Surrogate-model predictions

[ML-predicted r²SCAN+rVV10] Pm-3m TmIn3(100) on P212121 BaGeO3(001) (remark: this method failed a lab check: work of separation): separation work = 1.01 J m-2
[ML-predicted r²SCAN+rVV10] ScAl3 (100)/LiF (100) interface (remark: this method failed a lab check: work of separation): separation work = 0.55 J m-2
[ML-predicted r²SCAN+rVV10] P6/mmm TiB2(10-11) on Imma BaAg2(011): separation work = 1.6 J m-2
[ML-predicted r²SCAN+rVV10] C2/m Pt3Si(110) on C2/m CuNbO3(021) (remark: this method failed a lab check: work of separation): separation work = 1.23 J m-2
[ML-predicted r²SCAN+rVV10] TbTe (100)/CoSn (10-10) interface: separation work = 1.72 J m-2
[ML-predicted r²SCAN+rVV10] VIr3 (111)/Ag3Sn (100) interface: separation work = 2.83 J m-2
[ML-predicted r²SCAN+rVV10] YZn (110)/Nb3Au (100) interface: separation work = 3.32 J m-2
[ML-predicted r²SCAN+rVV10] Ta5Si3 (110)/LiCoO2 (0001) interface (remark: this method failed a lab check: work of separation): separation work = 1.79 J m-2
[ML-predicted r²SCAN+rVV10] Fd-3m YNi2(110) on C2/m TaSb2(001): separation work = 3.44 J m-2
[ML-predicted r²SCAN+rVV10] I4/mmm Sr4As2O(001) on P3121 GaAsO4(01-12): separation work = 1.51 J m-2
[ML-predicted r²SCAN+rVV10] YbHg (110)/TiAlN2 (001) [rock salt (100)] interface: separation work = 1.72 J m-2
[ML-predicted r²SCAN+rVV10] Pm-3m PaIr3(111) on Fd-3m Si(111) (remark: this method failed a lab check: work of separation): separation work = 3.63 J m-2